# Estimates from a network trained on simulations for possibly hypothetical materials (not simulated directly)

[ML-r2SCAN] (110) ordered RbIn0.5Ga0.5F3 surface [Fm-3m]: ionization energy = 5.95 eV
[ML-r2SCAN] (010) MgSnP2 surface [Pca21]: ionization energy = 5.63 eV